{"compound": "PbGe3O7", "space_group": "P21/m, #11", "system": "T/K = 300", "method": "ML-r2SCAN", "isotopically pure lattice thermal conductivity [W/(m K)]": 3.20}
{"compound": "MgEr2Te4", "space_group": "P42/mbc", "system": "at 300 K", "method": "ML-r2SCAN", "isotopically pure lattice thermal conductivity [W/(m K)]": 2.55}